A fitted model's guesses for real and hypothetical materials (not simulated directly):

With ML-r²SCAN, we obtain for WMn4Ni8Mg8 (#83) an energy of the lowest non-ferromagnetic order relative to the ferromagnetic state of 0 meV per magnetic atom.
With ML-r²SCAN, we obtain for Fe4Ga3B (P4/mmm) an energy of the lowest non-ferromagnetic order relative to the ferromagnetic state of -43 meV per magnetic atom.
With ML-r²SCAN, we obtain for Np2LaN3 (#164) an energy of the lowest non-ferromagnetic order relative to the ferromagnetic state of 4 meV per magnetic atom.
With ML-r²SCAN, we obtain for Y2CrCoTe6 (P21/c) an energy of the lowest non-ferromagnetic order relative to the ferromagnetic state of 0 meV per magnetic atom.